| crystal | symmetry | system | functional | result |
|---|---|---|---|---|
| CaAgAu2Ga2 | P-3m1 | - | ML-r2SCAN | reflectance at the dip minimum 50.9 % |
| LaIn₂S₄ | R-3m | - | ML-r2SCAN+rVV10 | solar energy absorption of an opaque layer 76.2 % |
| CaY₃Co | Pm-3m | - | ML-r2SCAN | electron spin polarisation at εF 0 % |
| Sr₂Zn₂Sn₂SbAs₅ | C2 | T = 300 K | ML-r2SCAN+rVV10 | v_median of heat-carrying phonons 1.75 km s⁻¹ |